# Values estimated by a neural network for possibly hypothetical materials (not first-principles results)

| Formula | Symmetry | System | Method | Remark | Result |
|---|---|---|---|---|---|
| orthorhombic Sr₄MnTaO₈ (strontium manganese tantalum oxide) | Cmmm | - | ML-r2SCAN+U | without LO-TO splitting | highest Γ-point phonon frequency 821 cm^-1 |
| Ba0.5Sr0.5Hf0.25Ge0.75O3/SrZr0.5Sn0.5O3 on La0.5Bi0.5GaO3(001) | - | - | an ML model of a dielectric-dependent hybrid+SOC | this method failed a lab check | Ev(Ba₀.₅Sr₀.₅Hf₀.₂₅Ge₀.₇₅O₃) - Ev(SrZr₀.₅Sn₀.₅O₃) 0.54 eV |
| film of LaPb₃ on AlGaN₂ (101̄0) | - | - | ML-r2SCAN with HSE06 band edges | this method failed a lab check | n-type SBH 1.84 eV |
| rhombohedral La₂(CN₂)₃ | R3̄c | temperature: 300 | ML-DFT (r2SCAN) | - | r2SCAN-BTE orientationally averaged lattice thermal conductivity at room temperature in the isotopically pure limit 1.57 W/(m K) |
| tetragonal NbCr₂TiAl₂ intermetallic | P4mm | (100) face | ML-DFT (r2SCAN) | - | E_vac − EF 3.93 eV |
| crystalline NbN on amorphous Al2O3 | - | - | ML-DFT (r2SCAN) | a learned potential made the glass | unrelaxed W_sep 1.59 J/m² |
| C2/m Hf₂Te (001)/Fm3̄m copper (100) interface, lattice match 2 | - | - | ML-r2SCAN+rVV10 | this method failed a lab check | W_sep 1.79 J/m² |
| orthorhombic magnesium aluminate | Imma | (001) face, from the bulk band edges | ML-hybrid DFT (HSE06) | - | VBM depth below vacuum 9.97 eV |
| hexagonal Dy₃HfZr₉Ta₃N₈ | P6₃/mmc | - | ML-DFT (r2SCAN) | - | modulus of elasticity in shear 106 GPa |
| orthorhombic Ge₂₄Se₅ | Imm2 | (010) face | an ML model of the study of adsorption in HSE06+D4 (starting from r2SCAN's structures) | - | ΔE_ads of S (HSE06-D4) -0.41 eV |
| Ba3SrO4 | R-3m | at 300 K | ML-r2SCAN+U | - | isotopically pure lattice thermal conductivity 2.46 W/(m K) |
| film of iron platinum on H-terminated diamond (100) | - | - | ML-r2SCAN with HSE06 band edges | this method failed a lab check | n-type SBH 4.91 eV |
| trigonal Hf₃Sc₈Ta₃Si₅ (hafnium scandium tantalum silicide) | P3̄m1 | (0001) face | ML-RPBE | - | RPBE-calculated nitrogen adsorption energy ΔE_N* -2.45 eV |
| triclinic tin dichloride difluoride | P1̄ | - | ML-DFT (r2SCAN) | - | hole mass 4.4 m₀ |
| BaV2Co9Si2Ni21 | Cm | (20-1) surface | ML-DFT (r2SCAN) | - | E_vac − EF 3.69 eV |
| monoclinic Cu₂HfS₃ (copper hafnium sulfide) | C2/m | - | ML-r2SCAN+D4 | - | modulus of elasticity in shear 27.5 GPa |
| TiCoSi | Pnma | - | ML-r2SCAN, from the Fermi surface | - | average plasma frequency 1.94 eV |
| R3̄m GST124 (0001) covered by P6₃/mmc Ti₂GaN (0001) | - | - | ML-r2SCAN+rVV10 with HSE06 band edges | this method failed a lab check | n-type SBH -0.14 eV |
| tetragonal Na₃PuO₄ (sodium plutonium oxide) | P422 | - | ML-DFT (r2SCAN) | - | estimated VBM–CBM gap 1.24 eV |
| FeAsO4 | Amm2 | - | ML-hybrid DFT (HSE06) | - | electronic contribution to the dielectric constant 3.50 |
| rhombohedral KLi₂PuCl₆ (potassium lithium plutonium chloride) | R3̄ | - | ML-r2SCAN+rVV10 | - | conduction-band effective mass 31 m₀ |
| a-Hf₀.₃₉Al₀.₃₄Zr₀.₂₂Y₀.₀₅O₀.₇₉₂N₀.₆₇₅ | - | - | ML-DFT (r2SCAN) | a learned potential made the glass | zero-frequency dielectric constant 20.3 |
| Hf4Ta5 | I4/mmm | - | ML-DFT (r2SCAN) | - | formation energy from the elements 0.11 eV per atom |
| film of platinum silicide on boron arsenide (001) | - | - | ML-DFT (r2SCAN) | - | interface energy per unit area 0.74 J/m² |